Surrogate-model predictions

| compound | method | remark | work of separation [J/m²] |
|---|---|---|---|
| I4/mmm In(001) on Immm LiC(011) | ML-predicted r2SCAN+rVV10 | this method failed a lab check: work of separation | 0.5 |
| film of YPtSb(110) (F-43m) on WSe2(0001) (P6_3/mmc) | ML-predicted r2SCAN+rVV10 | - | 0.5 |
| film of YGa2(0001) (P6/mmm) on Nb3Sn(100) (Pm-3n) | ML-predicted r2SCAN+rVV10 | - | 2.9 |
| film of Ti5Si3(0001) (P6_3/mcm) on Nd(0001) (P6_3/mmc) | ML-predicted r2SCAN+rVV10 | - | 2.7 |
| film of LaMg(100) (Pm-3m) on TiN(100) (Fm-3m) | ML-predicted r2SCAN+rVV10 | - | 1.5 |
| film of Ca(100) (Fm-3m) on PtSn(10-10) (P6_3/mmc) | ML-predicted r2SCAN+rVV10 | - | 2 |
| Pd(001)–Al-terminated 211 MAX-type Ti2AlN(0001) interface | ML-predicted r2SCAN+rVV10 | this method has passed no lab check, and failed one on pairs that react | 5.1 |
| film of MoP2(111) (Cmc2_1) on ScB2(11-20) (P6/mmm) | ML-predicted r2SCAN+rVV10 | - | 3 |
| film of Bi2Al4O9(010) (Pbam) on SiGe(110) (F-43m) | ML-predicted r2SCAN+rVV10 | - | 0.9 |
| film of Cu(110) (Fm-3m) on Ba2PbO4(001) (I4/mmm) | ML-predicted r2SCAN+rVV10 | this method failed a lab check: work of separation | 1.4 |
| R-3m RbYS2(11-20) on R-3m KDyS2(0001) | ML-predicted r2SCAN+rVV10 | - | 0.4 |
| film of Li2Te(111) (Fm-3m) on KH(100) (Fm-3m) | ML-predicted r2SCAN+rVV10 | - | 0.4 |